Estimated by a model fitted to DFT

{"formula": "ZrNi3(0001)/NbGa3(001)", "xc": "ML-r2SCAN+rVV10", "ideal work of separation [J m⁻²]": 3.51}
{"formula": "PdCu3(110)/thorium(100)", "xc": "ML-r2SCAN+rVV10", "ideal work of separation [J m⁻²]": 3.78}
{"formula": "Pb(111) on SiO2(110) (rutile structure)", "xc": "ML-r2SCAN+rVV10", "remark": "this method failed a lab check: a work of adhesion's change between two substrates", "ideal work of separation [J m⁻²]": 0.5}
{"formula": "rubidium chloride (100)/tellurium dioxide (100)", "xc": "ML-r2SCAN+rVV10", "ideal work of separation [J m⁻²]": 0.35}
{"formula": "titanium(0001)/ScRh3(110)", "xc": "ML-r2SCAN+rVV10", "ideal work of separation [J m⁻²]": 5.67}
{"formula": "Nb5Se4(100)/gallium antimonide (110)", "xc": "ML-r2SCAN+rVV10", "remark": "this method failed a lab check: work of separation", "ideal work of separation [J m⁻²]": 0.41}
{"formula": "platinum ditelluride (0001)/aluminum(100)", "xc": "ML-r2SCAN+rVV10", "ideal work of separation [J m⁻²]": 0.77}
{"formula": "Pt(111) on NiGe(210) (MnP structure)", "xc": "ML-r2SCAN+rVV10", "remark": "this method has passed no lab check, and failed one on pairs that react", "ideal work of separation [J m⁻²]": 3.38}
{"formula": "R-3m PdCoO2(0001) on Fm-3m RbH(110)", "xc": "ML-r2SCAN+rVV10", "remark": "this method failed a lab check: work of separation", "ideal work of separation [J m⁻²]": 1.72}
{"formula": "cerium(111) on N-terminated molybdenum mononitride (11−20) (δ-MoN type)", "xc": "ML-r2SCAN+rVV10", "remark": "this method has passed no lab check, and failed one on pairs that react", "ideal work of separation [J m⁻²]": 3.53}
{"formula": "lanthanum tristannide (110)/cadmium germanium arsenide (110)", "xc": "ML-r2SCAN+rVV10", "remark": "this method failed a lab check: work of separation", "ideal work of separation [J m⁻²]": 1.12}
{"formula": "Zr5Al3C(10-10)/silver indium sulfide (110)", "xc": "ML-r2SCAN+rVV10", "remark": "this method failed a lab check: work of separation", "ideal work of separation [J m⁻²]": 2.29}
{"formula": "Fm-3m HoS(100) on Fm-3m Cu(100)", "xc": "ML-r2SCAN+rVV10", "ideal work of separation [J m⁻²]": 1.72}
{"formula": "tungsten mononitride (10-10)/gallium arsenide (100)", "xc": "ML-r2SCAN+rVV10", "remark": "this method failed a lab check: work of separation", "ideal work of separation [J m⁻²]": 0.76}
{"formula": "chromium nitride (100)/CaGa4O7(100)", "xc": "ML-r2SCAN+rVV10", "ideal work of separation [J m⁻²]": 2.48}
{"formula": "C2/m TaSb2(20-1) on P4/mmm TiAl(101)", "xc": "ML-r2SCAN+rVV10", "ideal work of separation [J m⁻²]": 2.26}